# Learned estimates of DFT results for materials that may not exist (not calculations)

crystal  symmetry  case  method  result
NaNd(SO4)2  P-1, triclinic  -  ML-r2SCAN meta-GGA  optical dielectric constant 2.73
InAl4Sb5  I-4  -  ML-r2SCAN+rVV10  directionally averaged lattice thermal conductivity κ_l at 300 K for a monoisotopic composition (Peierls–Boltzmann equation, r2SCAN) 20.6 W m⁻¹ K⁻¹
orthorhombic BaTiO3(010) covered by tetragonal SnO2(100)  -  -  ML-r2SCAN+rVV10 with HSE06 band edges  barrier height for holes going from the film to the substrate -0.49 eV
zinc fluoride  Fm-3m, cubic  v(Zn) migration, ion charge: 2, path: the easiest  ML-r2SCAN on a learned potential's paths  activation energy for migration 0.95 eV